Estimates, from a fitted model

# ML-estimated elastic constant c11 [GPa]; ML-estimated highest phonon frequency [cm⁻¹]; ML-estimated melting point [kelvin]; ML-estimated linear thermal expansivity [ppm/°C]; ML-estimated thermal conductivity λ [W m⁻¹ K⁻¹]
BaClBr = 55, 174, 1100, 29, 1.05
LiBrO3 = 67, 823, 570, 43, 1.43
Ta3Ga3FeClO13 = 223, 919, 1700, 5.3, 2.57
PtCd2 = 133, 159, 1100, 13, 79
EuTi0.97Nb0.03O3 (space group Pm-3m) = 327, 559, 2200, 9, 4.45
SrY2S4 = 97, 326, 1900, 12, 2.23
Ta0.98Zr0.02 = 267, 183, 3200, 6.6, 48.8
TaZn = 278, 250, 1800, 9, 26.5
Fe0.48Zn0.52 = 153, 242, 1300, 16, 38.9
HoNi2Si2C = 260, 652, 1700, 10, 19.5
V0.2Ta0.8 = 262, 231, 2600, 7.2, 31.3
ordered Cs0.5K0.5Cl = 37.9, 144, 920, 40, 1.38
Nb0.0982Ta0.8838Hf (space group Fm-3m) = 185, 193, 2300, 6.4, 15.7
Nb0.95Ta0.05 = 248, 221, 2700, 7.4, 42.5
Gd3Ag2 = 70, 133, 1200, 17, 7.2
Co0.8Pt1.2 = 378, 230, 1700, 13, 56